Estimated by a model fitted to DFT

ML-estimated HSE06 run on quartz-type GeO2, Sr(i), q = +2 finished: long-range migration barrier = 0.35 eV
ML-r2SCAN run on CoSi2 (Fm-3m), He migration by the interstitial mechanism, fluorite-type finished: migration barrier = 0.36 eV
surrogate r2SCAN run on HfSiO4 (I41/amd), P substituting O and migrating via a O vacancy in the -1 charge state, zircon-type finished: rate-limiting migration barrier = 3.94 eV
estimated r2SCAN run on InP (F-43m), S atom at an interstitial site with charge +1, zinc-blende finished: rate-limiting migration barrier = 1.13 eV
ML-predicted r2SCAN run on LaAlO3, I_int [-1], rhombohedral finished: migration energy = 1.28 eV
estimated r2SCAN run on polar orthorhombic HfO2, In_i carrying total charge +1 finished: migration barrier = 1.65 eV
ML-r2SCAN run on fluorite CaF2, interstitial K atoms carrying total charge +1 finished: migration enthalpy = 2.04 eV
ML-predicted r2SCAN run on ZnS, N_S–V_S complex carrying total charge -1, zinc-blende finished: long-range migration barrier = 2.69 eV